Pt₉Ru₂Zn₆VLa₂ (space group Cmmm, No. 65) was studied in ML-r2SCAN, where its smallest principal plasma frequency equals 2.29 eV.

SrCoNb2C4 (space group Cmcm) was studied in ML-r2SCAN, where its smallest principal plasma frequency equals 1.21 eV.